Estimates for ideal, clean interfaces

Crystal, Theory, Remark, Result
Ga(010) on Hf-ended HfB2(0001) (aluminium diboride structure), ML-r2SCAN+rVV10, "this method has passed no lab check, and failed one on pairs that react", ideal work of separation (W_sep) 3.68 J/m²
Al(001) on CaF2(110) (fluorite structure), ML-r2SCAN+rVV10, this method failed a lab check: a work of adhesion's change between two substrates, ideal work of separation (W_sep) 0.4 J/m²
rhombohedral CaSnO3 (10-14) with a hexagonal TaB2 (0001) overlayer, ML-r2SCAN+rVV10, this method failed a lab check: work of separation, separation work 2.72 J/m²
monoclinic Bi2Ti4O11 (201) with a rhombohedral GeTe (11-20) overlayer, ML-r2SCAN+rVV10, -, separation work 0.41 J/m²
trigonal BaMg2Bi2 (0001) with a tetragonal MoO2 (101) overlayer, ML-r2SCAN+rVV10, this method failed a lab check: work of separation, separation work 1.34 J/m²
hexagonal MoN (10-10) with a cubic TbHg (100) overlayer, ML-r2SCAN+rVV10, -, separation work 3.69 J/m²
cubic YP (100) with a trigonal TiSe2 (0001) overlayer, ML-r2SCAN+rVV10, -, separation work 0.66 J/m²
trigonal Ge2Sb2Te5 (0001) with a cubic TiRe (111) overlayer, ML-r2SCAN+rVV10, this method failed a lab check: work of separation, separation work 2.71 J/m²
TiO2 (100) [P4_2/mnm] with a tetragonal PbClF (001) overlayer, ML-r2SCAN+rVV10, -, separation work 0.25 J/m²
cubic AlP (111)A with a rhombohedral Bi2Te3 (0001) overlayer, ML-r2SCAN+rVV10, -, separation work 0.65 J/m²
orthorhombic CaCl2 (010) with a cubic Au (100) overlayer, ML-r2SCAN+rVV10, this method failed a lab check: work of separation, separation work 0.45 J/m²
I4/mmm In(101) on I-42d CuAlTe2(001), ML-r2SCAN+rVV10, this method failed a lab check: work of separation, separation work 0.35 J/m²